According to ML-r²SCAN, LaNaO4Pu (space group I4mm) has a mdh* of 7 m_e.

At the ML-r2SCAN+U+rVV10 level, BaBiBr6K (space group P-31c) shows a mdh* of 13 m_e.

At the ML-r2SCAN+rVV10 level, LiLuTeS (space group P3m1) shows a mdh* of 1.3 m_e.

According to ML-r2SCAN+rVV10, AgC6ClF6O4 (space group Cmcm) has a mdh* of 8 m_e.

At the ML-r2SCAN+U level, Sr2LaP3O9 (space group C2/m) shows a mdh* of 4 m_e.

According to ML-r2SCAN+U+rVV10, Br14Ca2Ti5 (space group P3) has a mdh* of 10 m_e.

At the ML-r²SCAN level, Cu2MgO4 (space group I41/a) shows a mdh* of 9 m_e.

According to ML-r2SCAN+rVV10, Br6CeIrMgS2Y (space group P-1) has a mdh* of 9 m_e.

At the ML-r²SCAN level, BiNb2O7Rb (space group P-1) shows a mdh* of 7 m_e.

According to ML-r²SCAN, KLa2O6Ta (space group C2/m) has a mdh* of 7 m_e.

At the ML-r2SCAN+rVV10 level, CsDySe2 (space group I4/mmm) shows a mdh* of 1.6 m_e.

At the ML-r2SCAN+U level, CdO6Si2V (space group P21/c) shows a mdh* of 22 m_e.